Surrogate-model predictions

monoclinic gallium oxide, O vacancy complexed with an interstitial Li atom | ML-HSE06 (remark: shallow levels aren't counted) | transition level ε(+1/+3) measured from the VBM 2.39 eV
HfO2 (Pca21), Y on Hf's site next to a vacancy of Hf | estimated HSE06 (remark: shallow levels aren't counted) | transition level ε(-5/-3) measured from the VBM 2.18 eV